Recall that the ML-estimated C11 of Gd$_{2}$Ca$_{3}$O$_{2}$F$_{8}$ is 170 GPa.